Surrogate-model predictions

{"formula": "P42/mnm SnO2 (100)/I4/mmm Ba2ZrO4 (001) junction", "xc": "ML-r²SCAN+rVV10", "ideal work of separation [J/m^2]": 0.73}
{"formula": "Ce (111)/N-terminated Ta2N (−12−11) interface", "xc": "ML-r²SCAN+rVV10", "remark": "this method has passed no lab check, and failed one on pairs that react", "ideal work of separation [J/m^2]": 3.28}
{"formula": "P63/mmc C (0001)/P6/mmm LaGa2 (0001) junction", "xc": "ML-r²SCAN+rVV10", "ideal work of separation [J/m^2]": 1.46}
{"formula": "I4/mcm Nb5Si3 (101)/R-3m B6O (01-12) junction", "xc": "ML-r²SCAN+rVV10", "remark": "this method failed a lab check: work of separation", "ideal work of separation [J/m^2]": 4.17}
{"formula": "P-3m1 ZrTe2 (0001)/I4/mcm Ta5Si3 (110) junction", "xc": "ML-r²SCAN+rVV10", "ideal work of separation [J/m^2]": 1.76}
{"formula": "P4/mmm FePt (001)/P-62m Pd2Ge (10-10) junction", "xc": "ML-r²SCAN+rVV10", "ideal work of separation [J/m^2]": 3.82}
{"formula": "I41md TaP(001) on Pm-3m BaSnO3(100)", "xc": "ML-r²SCAN+rVV10", "remark": "this method failed a lab check: work of separation", "ideal work of separation [J/m^2]": 3.62}
{"formula": "Be (0001)/Li2O (111) interface", "xc": "ML-r²SCAN+rVV10", "remark": "this method failed a lab check: a work of adhesion's change between two substrates", "ideal work of separation [J/m^2]": 0.63}
{"formula": "Pmn21 Te2SO7 (010)/I4/mmm Ca4As2O (001) junction", "xc": "ML-r²SCAN+rVV10", "ideal work of separation [J/m^2]": 0.33}
{"formula": "Pm-3m ZrIr3 (100)/Cmc21 Sr2Nb2O7 (010) junction", "xc": "ML-r²SCAN+rVV10", "remark": "this method failed a lab check: work of separation", "ideal work of separation [J/m^2]": 1.55}
{"formula": "I4/mmm Na2HgO2(001) on I-42d ZnSnSb2(100)", "xc": "ML-r²SCAN+rVV10", "ideal work of separation [J/m^2]": 0.19}
{"formula": "P63/mcm Ti5Si3 (10-10)/Fm-3m ThN (100) junction", "xc": "ML-r²SCAN+rVV10", "ideal work of separation [J/m^2]": 2.85}